Pt3PdY4 (space group Pm, no. 6)
functional: ML-r2SCAN
13 component of the elastic stiffness tensor in Voigt notation: 82 GPa

ZnCoF4 (space group I4/mcm, no. 140)
functional: ML-r²SCAN+U and HSE06
position of the strongest infrared absorption band: 324 cm⁻¹

Fd-3m LaRh2(111) on I4/mmm Ba2PbO4(101), fit 2
functional: ML-r²SCAN+rVV10 with HSE06 band edges
remark: this method failed a lab check
hole barrier height: 2.77 eV

AgMnY3Li2Te8 (space group P31m, no. 157)
functional: ML-r2SCAN
mean atomic volume: 30.6 Å3/atom

Sr3Si6Ni3IrRu2 (space group I-4m2, no. 119)
functional: ML-r2SCAN
11 component of the elastic stiffness tensor in Voigt notation: 224 GPa

Al2MgTeSeS2 (space group R3m, no. 160)
functional: ML-r²SCAN+rVV10
atomisation energy per atom: 4.06 eV atom⁻¹

RuMnBaAs2 (space group I-4m2, no. 119)
functional: ML-r2SCAN
width of the photon-energy range with hyperbolic dispersion: 0.000 eV

Ca3SrAs8F32 (space group P1, no. 1)
functional: ML-r²SCAN+rVV10
valence band DOS mass: 10.7 m_0